an ML model of a dielectric-dependent hybrid+SOC gives the interface of K$_{0.5}$Na$_{0.5}$Ta$_{0.5}$Nb$_{0.5}$O$_3$ with LaAlO$_3$ on a (001) Ca$_{0.5}$Pb$_{0.5}$ZrO$_3$ substrate (remark: this method failed a lab check) an electron barrier from the first layer into the second of 1.83 eV. ML-r2SCAN gives PtAuSb$_4$ (space group P2$_1$/c) a bulk modulus of 95 GPa. an ML model of a dielectric-dependent hybrid+SOC gives NaSbO3/Sr0.5Ca0.5TiO3 on LaGaO3(001) (remark: this method failed a lab check) an electron barrier from the first layer into the second of 1.30 eV. ML-r²SCAN+U+rVV10 gives Sc$_2$Mn$_2$BeB$_4$F$_{24}$ (space group C2/m) a shear modulus of 18.0 GPa. ML-r²SCAN+rVV10 with HSE06 band edges predicts that the Ge$_2$Sb$_2$Te$_5$(0001)/MgTi$_2$O$_5$(001) heterointerface has a valence offset (film less substrate) of 2.04 eV. ML-PBEsol predicts that Mn$_2$Ga$_2$Ni$_3$Pd$_3$ (space group P1) has a resistivity at 300 K of 14.3 μΩ cm. ML-r²SCAN on a learned potential's paths predicts that migration of the Mn interstitial in MnRu$_4$ (space group R$\bar{3}$m) (path: the easiest) has a migration barrier of 0.79 eV. ML-r2SCAN gives the (10-1) surface of Cu5S3 (space group C2/m) a work function of 5.46 eV. ML-r2SCAN gives the (114) surface of LiTa3Os4 (space group I41/amd) a surface energy of 3.20 J/m². ML-r2SCAN gives Al$_3$Ga$_3$Pt$_4$W$_{21}$ (space group P6$_3$22) a plasma frequency of 2.71 eV. ML-r2SCAN predicts that Ti$_3$Re$_2$Bi$_2$ (space group I4/mmm) has a formation energy of -0.31 eV per atom. ML-r²SCAN+rVV10 predicts that C$_{16}$H$_2$Br$_2$F$_{10}$Ag$_4$ (space group C2/c) has an estimated band gap of 2.30 eV. ML-r2SCAN predicts that a-ZrO$_2$ with a Hf$_3$W metal gate (remark: a learned potential made the glass) has a unrelaxed work of separation of 4.31 J/m². ML-r²SCAN+rVV10 with HSE06 band edges gives ML PdSe$_2$ supported on Pb(110) (remark: this method failed a lab check) an electron barrier of 0.66 eV. ML-r2SCAN gives the Pd$_3$Cu(010) surface (space group Pnma) a work function of 4.94 eV. ML-r2SCAN predicts that a neutral Zn vacancy in Ba2ZnO3 (space group Immm) (Zn-rich) has a formation energy of 3.35 eV. ML-r2SCAN predicts that NaMg$_2$In$_4$Sn$_{17}$ (space group Fm$\bar{3}$m) has a formation energy of 0.05 eV per atom. ML-r²SCAN+rVV10 with HSE06 band edges predicts that a Ga(010)/NaTaO$_3$(120) (orthorhombic perovskite structure) stack has an electron barrier of 0.00 eV. ML-r²SCAN+rVV10 on a learned potential's paths predicts that O migration by the vacancy mechanism in MgHf2O5 (space group Cmcm) (charge: -2, path: the easiest) has a migration barrier of 0.94 eV. ML-HSE06+SOC predicts that the interface of In$_{0.5625}$Al$_{0.4375}$As$_{0.0625}$P$_{0.9375}$ with Al$_{0.5}$Ga$_{0.5}$As$_{0.75}$Sb$_{0.25}$ on a (001) GaAs substrate (remark: this method failed a lab check) has a hole barrier from the first layer into the second of -0.81 eV. ML-r²SCAN+rVV10 with HSE06 band edges predicts that a Zn(0001)/YTaO$_4$(010) (M′-fergusonite structure) stack has an electron barrier of 1.04 eV. ML-r2SCAN gives KNdO2 (space group R-3m) a static dielectric constant of 15.9. ML-HSE06 gives U$_2$Mn$_2$CuNi$_2$O$_{11}$ (space group I4$_1$/a) an electronic permittivity of 5.40. ML-r²SCAN+rVV10 predicts that bilayer Au2Se3O10 (remark: this method failed a lab check) has a work of separation of 0.396 J/m². ML-r²SCAN+rVV10 predicts that ML GaTe supported on Hf(0001) has a unrelaxed work of separation of 1.83 J/m². ML-r2SCAN gives Ge2Au5 (space group C2/c) a shear modulus of 16.2 GPa. ML-r2SCAN gives Sr$_8$Ca$_3$Si$_7$Ni$_6$Sn$_{10}$ (space group Pc) a plasma frequency of 2.33 eV. ML-HSE06 predicts that amorphous Si70Ta18Y12 oxynitride with 22% N (remark: a learned potential made the glass) has an estimated gap with tail states of 3.87 eV. ML-HSE06 gives BaCl$_2$F$_7$ (space group P1) an estimated band gap of 3.92 eV. ML-r²SCAN, averaged at 300 K, over all directions gives thallium trifluoride (TlF$_3$) (space group R$\bar{3}$c) a mean hole mass of 2.98 mₑ. ML-r2SCAN gives Lu5In2Si3Mo3 (space group Pnma) a plasma frequency of 1.81 eV. ML-r²SCAN, quasi-harmonic to first order gives Sr$_2$Y$_2$AlCu$_3$S$_8$ (space group Cmcm) a mean linear thermal expansion at 300 K by r2SCAN of 14.1 10⁻⁶/K.